A fitted model's guesses for possibly hypothetical materials (not first-principles results).

## bcc calcium metal, dilute limit of Ti doping
ML-r²SCAN results
solution energy relative to the elemental solute: 1.2 eV

## monoclinic Ga2O3(100)/SrIn2P2(0001) interface
ML-r²SCAN+rVV10 with HSE06 band edges results
band offset VBM(film) − VBM(substrate): -3.6 eV

## F4 Mn1 Sr1 (Cmc2_1), (061)-oriented surface
ML-r²SCAN+U results
γ_surf: 0.5 J/m2

## bilayer MnSb2F12
ML-r²SCAN+rVV10 results
remark: this method failed a lab check
work of adhesion (W_ad): 0.28 J/m2

## Mg2Y/Ge(111) Schottky junction
ML-r²SCAN results
specific interfacial energy: -1.0 J/m2

## amorphous Te67Hf22La11 oxide
ML-r²SCAN+rVV10 results
remark: a learned potential made the glass
density: 6.1 g/cm^3

## Fe1 Si1 Zn1 (C2/m), (001)-oriented surface
ML-r²SCAN results
work function φ: 4.3 eV

## junction between InxAl1−xAs (x = 0.8125) and In0.4375Ga0.5625As0.0625Sb0.9375 (substrate: InP(110))
ML-HSE06+SOC results
remark: this method failed a lab check
band offset VBM(first layer) − VBM(second layer): -1.0 eV

## Ag2 Ga1 P1 S7 Zn1 (P-4m2)
ML-r²SCAN results
hole mass: 1.3 m_0

## Au2 Sc1 Sr1 (P6_3/mmc)
ML-r²SCAN results
bulk modulus: 60 GPa

## junction between In0.375Al0.25Ga0.375As0.5Sb0.5 and CdS (substrate: InP(110))
ML-HSE06+SOC results
remark: this method failed a lab check
band offset CBM(second layer) − CBM(first layer): -0.6 eV

## Co4 Pt3 Ru1 Si2 Zr5 (C2)
ML-r²SCAN results
plasma frequency ω_p: 1.9 eV